Output of a DFT surrogate for materials that may not exist (not calculations):

| Crystal | Symmetry | Functional | Bulk modulus [GPa] |
|---|---|---|---|
| SbSn$_2$V$_3$ | No. 191 | ML-r2SCAN | 92 |
| N$_2$SrTi | No. 64 | ML-r2SCAN | 100 |
| Al$_2$LaMg$_3$ | No. 71 | ML-r2SCAN | 51.3 |
| Ba$_{29}$MoO$_{32}$ | No. 65 | ML-r2SCAN | 73 |